Estimates for ideal, clean interfaces

With ML-estimated r²SCAN+rVV10, we obtain for K(110) deposited on MoB(110) (remark: this method has passed no lab check, and failed one on pairs that react) an ideal work of separation (W_sep) of 1.2 J/m^2. Calculations on the Re(10-10) [P63/mmc]/NiSi2(110) [Fm-3m] interface with ML-estimated r²SCAN+rVV10 yield a separation work of 4.3 J/m^2. Calculations on Fd-3m ZnGa2O4(100) on Pbam PbZrO3(001) with ML-estimated r²SCAN+rVV10 yield a separation work of 1.9 J/m^2. With ML-estimated r²SCAN+rVV10, we obtain for P63/mmc Nb2GaC(0001) on Cmcm HfTe5(010) a separation work of 2.3 J/m^2. Calculations on P63/mmc Tb(10-11) on P-3m1 Ta2C(0001) with ML-estimated r²SCAN+rVV10 yield a separation work of 3.2 J/m^2. Calculations on the YCo5(10-10) [P6/mmm]/Pt2Ge3(100) [Pnma] interface with ML-estimated r²SCAN+rVV10 yield a separation work of 3.7 J/m^2. Calculations on the NbPd3(101) [I4/mmm]/MgPd(111) [Pm-3m] interface with ML-estimated r²SCAN+rVV10 yield a separation work of 3.7 J/m^2. Calculations on the Co2B(110) [I4/mcm]/K2PdCl4(100) [P4/mmm] interface with ML-estimated r²SCAN+rVV10 (remark: this method failed a lab check: work of separation) yield a separation work of 1.1 J/m^2. With ML-estimated r²SCAN+rVV10, we obtain for the Dy(0001) [P63/mmc]/YSi2(103) [I41/amd] interface a separation work of 2.4 J/m^2. With ML-estimated r²SCAN+rVV10, we obtain for P63/mmc Lu(10-10) on Fm-3m DyH2(110) a separation work of 1.7 J/m^2. With ML-estimated r²SCAN+rVV10, we obtain for the MgPd(111) [Pm-3m]/Ba3MgNb2O9(0001) [P-3m1] interface (remark: this method failed a lab check: work of separation) a separation work of 1.8 J/m^2. Calculations on the Co(110) [Fm-3m]/MgGeO3(11-1) [C2/c] interface with ML-estimated r²SCAN+rVV10 (remark: this method failed a lab check: work of separation) yield a separation work of 1.1 J/m^2. Calculations on the V3S(110) [I-42m]/RbAu(110) [Pm-3m] interface with ML-estimated r²SCAN+rVV10 (remark: this method failed a lab check: work of separation) yield a separation work of 1.1 J/m^2. Calculations on the Sb2Te(0001) [P-3m1]/Al4C3(0001) [R-3m] interface with ML-estimated r²SCAN+rVV10 (remark: this method failed a lab check: work of separation) yield a separation work of 0.4 J/m^2. With ML-estimated r²SCAN+rVV10, we obtain for the W(100) [Im-3m]/Ru2B3(10-11) [P63/mmc] interface a separation work of 5.9 J/m^2. With ML-estimated r²SCAN+rVV10, we obtain for the NaYS2(0001) [R-3m]/LaCuOS(001) [P4/nmm] interface a separation work of 1.1 J/m^2. With ML-estimated r²SCAN+rVV10, we obtain for the Ir(111) [Fm-3m]/Pd16S7(110) [I-43m] interface a separation work of 3.2 J/m^2. Calculations on the PdHg(110) [P4/mmm]/VTc(111) [Pm-3m] interface with ML-estimated r²SCAN+rVV10 yield a separation work of 3 J/m^2. Calculations on the Sr3BiN(100) [Pm-3m]/Ba2ZnBi2(010) [Ibam] interface with ML-estimated r²SCAN+rVV10 yield a separation work of 0.8 J/m^2. Calculations on the K(100) [Im-3m]/W(110) [Im-3m] interface with ML-estimated r²SCAN+rVV10 yield a separation work of 0.9 J/m^2. Calculations on the LaFeO3(100) [Pnma]/NaLuS2(10-14) [R-3m] interface with ML-estimated r²SCAN+rVV10 yield a separation work of 0.9 J/m^2. With ML-estimated r²SCAN+rVV10, we obtain for Sr(001) deposited on IrSi(011) (remark: this method has passed no lab check, and failed one on pairs that react) an ideal work of separation (W_sep) of 2.2 J/m^2. Calculations on the NbGa3(112) [I4/mmm]/Ni2B(101) [I4/mcm] interface with ML-estimated r²SCAN+rVV10 yield a separation work of 3.7 J/m^2. With ML-estimated r²SCAN+rVV10, we obtain for Cd(0001) deposited on ZnO(10−10) (remark: this method failed a lab check: a work of adhesion's change between two substrates) an ideal work of separation (W_sep) of 0.9 J/m^2.